Estimated by a model fitted to DFT

[surrogate r²SCAN+rVV10] CuAu(101) on MgWO4(−111) (wolframite structure) (remark: this method failed a lab check: a work of adhesion's change between two substrates): work of separation = 0.6 J/m²